Approximate values from a learned model for possibly hypothetical materials (not simulated directly).

ML-r2SCAN+rVV10 run on wurtz-stannite Ag2CdSiS4 finished: E_f = -0.55 eV/atom
ML-DFT (r2SCAN) run on barium platinum silver arsenide (Ba2Pt4AgAs3) in P-4m2 finished: Drude plasma frequency = 3.84 eV
ML-r2SCAN+U run on aluminum hafnium oxide (AlHfO3) in P-1 finished: shear modulus = 101 GPa
ML-r2SCAN with HSE06 band edges run on RhIn on a Ge(110) substrate (remark: this method failed a lab check) finished: Schottky barrier height for electrons = 0.61 eV
ML-DFT (r2SCAN) run on intermetallic Zr5Rh3 in P63/mcm, (0001) slab finished: work function = 3.41 eV
ML-r2SCAN+rVV10 with HSE06 band edges run on Y(0001)/BaO-terminated BaZrO3(001) interface finished: Schottky barrier height for electrons = 0.34 eV
ML-r2SCAN+rVV10 run on Sr4Hf3TiO12 in P-1 finished: CBM effective mass = 0.97 m0
ML-r2SCAN with HSE06 band edges run on ordered Mg0.25Zn0.75O in Pmn21, Fe_Mg, defect formation energy minimized over growth conditions (remark: further charges may be stable) finished: formation energy with the Fermi level at midgap = -0.60 eV
ML-r2SCAN+rVV10 run on KTa5O13 in Pbcm, (010) surface finished: valence band maximum below the vacuum level = 6.37 eV
an ML model of the study of adsorption in HSE06 (starting from r2SCAN's structures) run on intermetallic NiPt2Mn6 in P21/c, (10-2) slab finished: hybrid-DFT (HSE06) adsorption energy for *H = -0.69 eV
ML-r2SCAN+rVV10 run on Tl(0001)/baddeleyite-type HfO2(−111) interface (remark: this method failed a lab check) finished: interfacial work of separation = 0.51 J m-2
ML-hybrid DFT (HSE06) run on BiGaS3 in Cm finished: predicted electronic band gap = 2.14 eV
ML-DFT (r2SCAN) run on Ce1 Cu2 Gd1 O2 Se2 in P4mm finished: CBM effective mass = 1.02 m0
ML-r2SCAN with hybrid band edges run on amorphous Ta0.6Sr0.4O1.9 on 4H-SiC (remark: a learned potential made the glass; this method failed a lab check) finished: ΔEc (barrier for electrons) = 0.31 eV
ML-r2SCAN+rVV10 run on Ir(111)/PtCoO2(01−12) interface (remark: this method failed a lab check) finished: interfacial work of separation = 2.47 J m-2
ML-r2SCAN+rVV10 run on Au2 Ba1 Ge1 Se4 in I222 (remark: without LO-TO splitting) finished: highest-frequency Γ mode without LO–TO splitting = 272 cm-1